# Machine-learning estimates for real and hypothetical materials (not first-principles results)

[ML-RPBE] MnSiSb2 (I-42d), (110) surface: ΔE_ads(CO) at the RPBE level = -0.45 eV
[ML-RPBE] Tl2HfO3 (Pnma), (112) surface: ΔE_ads(H₂O) at the RPBE level = -0.37 eV
[ML-RPBE] Ni2Pd3Si (Fd-3m), (100) surface: ΔE_ads(CO) at the RPBE level = -1.39 eV
[ML-BEEF-vdW, on RPBE's structures] AlFeZr₂(110) surface (Fm-3m): energy of adsorption E_ad of sulfur at the BEEF-vdW level = -3.17 eV
[ML-RPBE] Bi₂InS₄I(20-3) surface (C2/m): E_ad of C using RPBE = 4.54 eV
[ML-RPBE] Sr2Ca2BeZnAs4 (P3m1), (02-21) surface: E_ad of C using RPBE = 3.92 eV
[ML-RPBE] In₃SbS₆(10-2) surface (P2₁/m): E_ad of H using RPBE = 0.63 eV
[an ML model of the study of adsorption in HSE06 (starting from r2SCAN's structures)] Zr8B6N4Te (P-6m2), (20-21) surface: E_ads of CO (HSE06) = -2.11 eV
[ML-RPBE] W₂HgSe₂S₂(10-12) surface (P-3m1): E_ad of C using RPBE = 3.42 eV
[ML-r²SCAN] Au₁₂Ir₉Sn₁₂Ni₁₁La₂₂(001) surface (P4mm): r2SCAN-calculated chlorine adsorption energy ΔE_Cl = -2.32 eV
[an ML model of the study of adsorption in HSE06 (starting from r2SCAN+rVV10's structures)] Mo₆InV₃O₁₅(01-2) surface (P-1): E_ads of CO (HSE06) = -1.16 eV
[ML-r²SCAN] Fe₃(SeO₄)₄·14H₂O(-115) surface (P-1): r2SCAN-calculated oxygen adsorption energy ΔE_O = 2.94 eV